Approximate values from a learned model for possibly hypothetical materials:

With ML-r²SCAN+rVV10 with HSE06 band edges, we obtain for the HfS2(0001) (P-3m1)/CaF2(111) (Fm-3m) heterojunction a barrier height for holes going from HfS2 to CaF2 of 2.8 eV.
Calculations on the (110) surface plane of Co2AlO2N in Cmc21 with ML-r2SCAN yield a surface energy of 1.4 J/m².
With ML-r²SCAN+rVV10, we obtain for Tl2PuBr2Cl4 in C2/m a m_h* of 2.6 m_0.
With ML-HSE06, we obtain for the (001) surface plane of Ca2Cu3O4Br2 in I4/mmm (from the bulk band edges) an ionization energy of 6.7 eV.
Calculations on KLu(CO3)2 in C2/c with ML-r2SCAN yield an estimated electronic band gap of 5.2 eV.
With ML-r²SCAN+U, we obtain for Cs8Na12Mn5O20 in P21 a m_h* of 30 m_0.
With ML-r²SCAN+rVV10, we obtain for a neutral vacant Te site (Va_Te) in Cu3SiTe in P1 (tellurium chemical potential at its upper limit) a formation energy of 2.0 eV.
With ML-r2SCAN, we obtain for amorphous B2O3-ZnO (49.3 mol% B2O3, balance ZnO) (remark: a learned potential made the glass) a low-frequency dielectric constant of 6.7.